Estimated by a model fitted to DFT

With ML-predicted r²SCAN+rVV10, we obtain for C2/c MgGeO3(110) on Fm-3m BaF2(111) a work of separation (WoS) of 0.79 J/m2.

Calculations on the cubic PbS(100)/tetragonal AlInAs2(001) [zincblende (100)] interface with ML-predicted r²SCAN+rVV10 yield a work of separation (WoS) of 0.75 J/m2.

Calculations on I4/mmm ZrH2(112) on I4/mcm Mo5Si3(101) with ML-predicted r²SCAN+rVV10 yield a work of separation (WoS) of 3.38 J/m2.

With ML-predicted r²SCAN+rVV10, we obtain for Al(111) on HfN(001) (remark: this method has passed no lab check, and failed one on pairs that react) an interfacial cleavage energy of 2.06 J/m2.

Calculations on Pm-3m ThTe(111) on P63/mmc Mo2GaC(0001) with ML-predicted r²SCAN+rVV10 yield a work of separation (WoS) of 3.21 J/m2.

Calculations on the cubic Be2C(111)/orthorhombic CaSO4(001) interface with ML-predicted r²SCAN+rVV10 yield a work of separation (WoS) of 0.45 J/m2.

Calculations on the cubic RuSe2(100)/cubic GaSb(110) interface with ML-predicted r²SCAN+rVV10 yield a work of separation (WoS) of 0.99 J/m2.

With ML-predicted r²SCAN+rVV10, we obtain for the hexagonal LaGa2(10-12)/orthorhombic ScSi(111) interface a work of separation (WoS) of 1.71 J/m2.

Calculations on P-42m AgIn5Se8(001) on Amm2 BaTiO3(010) with ML-predicted r²SCAN+rVV10 yield a work of separation (WoS) of 0.4 J/m2.

With ML-predicted r²SCAN+rVV10, we obtain for P-3m1 Ta2C(0001) on P6/mmm TiB2(0001) a work of separation (WoS) of 7.89 J/m2.

With ML-predicted r²SCAN+rVV10, we obtain for P63/mcm Hf5Ge3(0001) on P4/mbm YB4(100) a work of separation (WoS) of 3.92 J/m2.

Calculations on the tetragonal ZrH2(101)/tetragonal PbTiO3(100) interface with ML-predicted r²SCAN+rVV10 (remark: this method failed a lab check: work of separation) yield a work of separation (WoS) of 1.76 J/m2.

With ML-predicted r²SCAN+rVV10, we obtain for the cubic Si(110)/monoclinic LaTaO4(100) interface a work of separation (WoS) of 1.26 J/m2.

With ML-predicted r²SCAN+rVV10, we obtain for the hexagonal Mg(0001)/hexagonal WSe2(0001) interface (remark: this method failed a lab check: work of separation) a work of separation (WoS) of 0.33 J/m2.

With ML-predicted r²SCAN+rVV10, we obtain for the cubic ThSe(100)/hexagonal Ru(0001) interface a work of separation (WoS) of 2.8 J/m2.

With ML-predicted r²SCAN+rVV10, we obtain for the hexagonal V2AlC(0001)/cubic Nb3Pt(111) interface a work of separation (WoS) of 4.63 J/m2.

With ML-predicted r²SCAN+rVV10, we obtain for Pm-3m LaB6(111) on P4/mmm TiAl(101) a work of separation (WoS) of 3.74 J/m2.

With ML-predicted r²SCAN+rVV10, we obtain for the cubic Al(110)/tetragonal NbIr(101) interface a work of separation (WoS) of 3.42 J/m2.

With ML-predicted r²SCAN+rVV10, we obtain for the tetragonal CdZnTe2(001) [zincblende (100)]/tetragonal Ga2AsP(001) [zincblende (100)] interface a work of separation (WoS) of 0.65 J/m2.

Calculations on the cubic Ti3InN(111)/orthorhombic Cr3C(010) interface with ML-predicted r²SCAN+rVV10 yield a work of separation (WoS) of 5 J/m2.

Calculations on the cubic Cu2O(110)/tetragonal SrS2(112) interface with ML-predicted r²SCAN+rVV10 yield a work of separation (WoS) of 1.77 J/m2.

With ML-predicted r²SCAN+rVV10, we obtain for Pnma PdGe(111) on P-3m1 MgBr2(0001) (remark: this method failed a lab check: work of separation) a work of separation (WoS) of 0.42 J/m2.

With ML-predicted r²SCAN+rVV10, we obtain for the cubic HfMo2(110)/orthorhombic Ir2Si(010) interface a work of separation (WoS) of 5.45 J/m2.

With ML-predicted r²SCAN+rVV10, we obtain for the cubic PrMg2(111)/cubic DyH2(111) interface a work of separation (WoS) of 1.35 J/m2.

Calculations on the orthorhombic Cr3C(001)/orthorhombic Cu3Sn(001) interface with ML-predicted r²SCAN+rVV10 yield a work of separation (WoS) of 3.61 J/m2.

Calculations on the tetragonal Hf2Si(211)/hexagonal NbN(10-10) interface with ML-predicted r²SCAN+rVV10 yield a work of separation (WoS) of 3.52 J/m2.

With ML-predicted r²SCAN+rVV10, we obtain for Cmce Ga(111) on P21 Te2O5(10-1) (remark: this method failed a lab check: work of separation) a work of separation (WoS) of 1.95 J/m2.

With ML-predicted r²SCAN+rVV10, we obtain for the cubic YMg(100)/cubic LuRh2(110) interface a work of separation (WoS) of 3.93 J/m2.

Calculations on the cubic HfIr3(100)/rhombohedral KYS2(10-11) interface with ML-predicted r²SCAN+rVV10 (remark: this method failed a lab check: work of separation) yield a work of separation (WoS) of 1.66 J/m2.

Calculations on the hexagonal Hf(0001)/orthorhombic Ba2ZnBi2(011) interface with ML-predicted r²SCAN+rVV10 (remark: this method failed a lab check: work of separation) yield a work of separation (WoS) of 1.84 J/m2.

With ML-predicted r²SCAN+rVV10, we obtain for the monoclinic MoO2(100)/orthorhombic LaRh(001) interface a work of separation (WoS) of 1.81 J/m2.

Calculations on the hexagonal Ho(0001)/cubic VIr3(111) interface with ML-predicted r²SCAN+rVV10 yield a work of separation (WoS) of 4.35 J/m2.